Properties predicted by machine learning for known or invented materials:

| Compound | Symmetry | System | Functional | Remark | Result |
|---|---|---|---|---|---|
| Cd7Te8Zn | #216 | substitutional Na impurity at the Cd site (Na_Cd), Δμ at the growth limit of lowest defect ΔH_f | ML-r2SCAN+rVV10 with HSE06 band edges | further charges may be stable | formation energy with Fermi level in mid gap 0.49 eV |
| MgPbO3 | Pbca | Mg vacancy, in the growth that favours it most | ML-r2SCAN with HSE06 band edges | further charges may be stable | formation energy with Fermi level in mid gap 3.38 eV |
| lanthanum oxyselenide | #164 | substitutional vanadium impurity at the La site, Δμ at the growth limit of lowest defect ΔH_f | ML-r2SCAN with HSE06 band edges | further charges may be stable | formation energy with Fermi level in mid gap 1.71 eV |
| In2La2O7Sr | #136 | substitutional Mg impurity at the La site (Mg_La), Δμ at the growth limit of lowest defect ΔH_f | ML-r2SCAN with HSE06 band edges | further charges may be stable | formation energy with Fermi level in mid gap 0.95 eV |
| Ca3MoO5 | #15 | Mg interstitial defect (Mg_i), Δμ at the growth limit of lowest defect ΔH_f | ML-r2SCAN with HSE06 band edges | further charges may be stable | formation energy with Fermi level in mid gap 2.40 eV |
| CuGaLa2Se5 | #36 | substitutional Cr impurity at the Cu site (Cr_Cu), Δμ at the growth limit of lowest defect ΔH_f | ML-r2SCAN+rVV10 with HSE06 band edges | further charges may be stable | formation energy with Fermi level in mid gap 0.63 eV |
| BaN2Si | #146 | substitutional P impurity at the Si site (P_Si), Δμ at the growth limit of lowest defect ΔH_f | ML-r2SCAN with HSE06 band edges | further charges may be stable | formation energy with Fermi level in mid gap 0.18 eV |
| MgV2O6 | Pbcn | N on O's site, in the growth that favours it most | ML-r2SCAN with HSE06 band edges | further charges may be stable | formation energy with Fermi level in mid gap 3.94 eV |
| Cs2S4Zn3 | #72 | substitutional Rh impurity at the Zn site (Rh_Zn) | an ML model of the study of a defect (r2SCAN, against HSE06's band edges) | further charges may be stable | defect's formation energy in mid-gap, under the growth that favours it 0.87 eV |
| BeAl2SiN4 | I-42m | As on Si's site, in the growth that favours it most | ML-r2SCAN with HSE06 band edges | further charges may be stable | formation energy with Fermi level in mid gap 1.52 eV |
| AsS2 | #4 | substitutional F impurity at the S site (F_S) | an ML model of the study of a defect (r2SCAN+rVV10, against HSE06's band edges) | further charges may be stable | defect's formation energy in mid-gap, under the growth that favours it 1.03 eV |
| Li2CuO2F | C2/m | F vacancy, in the growth that favours it most | ML-r2SCAN with HSE06 band edges | further charges may be stable | formation energy with Fermi level in mid gap 0.79 eV |
| strontium chloride fluoride | #129 | F vacancy defect (Vac_F), Δμ at the growth limit of lowest defect ΔH_f | ML-r2SCAN with HSE06 band edges | further charges may be stable | formation energy with Fermi level in mid gap -1.21 eV |
| Al4In3S9 | #12 | S on the Al site (S_Al), Δμ at the growth limit of lowest defect ΔH_f | ML-r2SCAN+rVV10 with HSE06 band edges | further charges may be stable | formation energy with Fermi level in mid gap 2.25 eV |
| Al7AsBe3P12Si11 | #4 | Mn interstitial defect (Mn_i) | an ML model of the study of a defect (r2SCAN, against HSE06's band edges) | further charges may be stable | defect's formation energy in mid-gap, under the growth that favours it 1.99 eV |
| Ba2BiMgSb | #36 | substitutional La impurity at the Ba site (La_Ba), Δμ at the growth limit of lowest defect ΔH_f | ML-r2SCAN+rVV10 with HSE06 band edges | further charges may be stable | formation energy with Fermi level in mid gap 0.05 eV |
| CuGaSSe | #24 | substitutional N impurity at the S site (N_S), Δμ at the growth limit of lowest defect ΔH_f | ML-r2SCAN with HSE06 band edges | further charges may be stable | formation energy with Fermi level in mid gap 1.73 eV |
| Li2Pt2Rb4Se15Ti4 | #1 | Se vacancy defect (Vac_Se), Δμ at the growth limit of lowest defect ΔH_f | ML-r2SCAN+rVV10 with HSE06 band edges | further charges may be stable | formation energy with Fermi level in mid gap 1.35 eV |
| LiZn8Be6AlS16 | P1 | P on S's site | an ML model of the study of a defect (r2SCAN+rVV10, against HSE06's band edges) | further charges may be stable | defect's formation energy in mid-gap, under the growth that favours it 0.60 eV |
| GeLi2S4Zn | #31 | substitutional Al impurity at the Zn site (Al_Zn), Δμ at the growth limit of lowest defect ΔH_f | ML-r2SCAN with HSE06 band edges | further charges may be stable | formation energy with Fermi level in mid gap 0.14 eV |
| Be2GaN4P | #31 | substitutional Cr impurity at the Be site (Cr_Be) | an ML model of the study of a defect (r2SCAN, against HSE06's band edges, with one trapped carrier's self-interaction removed) | further charges may be stable | defect's formation energy in mid-gap, under the growth that favours it 2.00 eV |
| La2O6W | #19 | La on the W site (La_W), Δμ at the growth limit of lowest defect ΔH_f | ML-r2SCAN with HSE06 band edges | further charges may be stable | formation energy with Fermi level in mid gap 2.23 eV |
| AlGa7O12 | #2 | substitutional Cl impurity at the O site (Cl_O), Δμ at the growth limit of lowest defect ΔH_f | ML-r2SCAN with HSE06 band edges | further charges may be stable | formation energy with Fermi level in mid gap 0.64 eV |
| CuI3Li2 | #36 | substitutional Te impurity at the I site (Te_I) | an ML model of the study of a defect (r2SCAN+rVV10, against HSE06's band edges) | further charges may be stable | defect's formation energy in mid-gap, under the growth that favours it 0.63 eV |
| B5O12Tm3 | #53 | Tm self-interstitial (Tm_i), Δμ at the growth limit of lowest defect ΔH_f | ML-r2SCAN with HSE06 band edges | further charges may be stable | formation energy with Fermi level in mid gap 5.27 eV |
| lanthanum orthoarsenate | #14 | O vacancy defect (Vac_O), Δμ at the growth limit of lowest defect ΔH_f | ML-r2SCAN with HSE06 band edges | further charges may be stable | formation energy with Fermi level in mid gap 0.66 eV |
| MgZn3S4 | Pmn21 | S on Mg's site, in the growth that favours it most | ML-r2SCAN+rVV10 with HSE06 band edges | further charges may be stable | formation energy with Fermi level in mid gap 2.07 eV |
| Hf3O7Sn | #29 | substitutional Al impurity at the Hf site (Al_Hf) | an ML model of the study of a defect (r2SCAN+rVV10, against HSE06's band edges) | further charges may be stable | defect's formation energy in mid-gap, under the growth that favours it 0.92 eV |
| Ca4O19P6 | #2 | Ca vacancy defect (Vac_Ca), Δμ at the growth limit of lowest defect ΔH_f | ML-r2SCAN with HSE06 band edges | further charges may be stable | formation energy with Fermi level in mid gap -0.47 eV |
| calcium thioaluminate | #48 | S self-interstitial (S_i), Δμ at the growth limit of lowest defect ΔH_f | ML-r2SCAN with HSE06 band edges | further charges may be stable | formation energy with Fermi level in mid gap 1.01 eV |
| Hg2S4SnZn | #121 | Hg on the Zn site (Hg_Zn), Δμ at the growth limit of lowest defect ΔH_f | ML-r2SCAN with HSE06 band edges | further charges may be stable | formation energy with Fermi level in mid gap -0.01 eV |
| BaGeO3 | C2221 | O vacancy, in the growth that favours it most | ML-r2SCAN with HSE06 band edges | further charges may be stable | formation energy with Fermi level in mid gap 0.50 eV |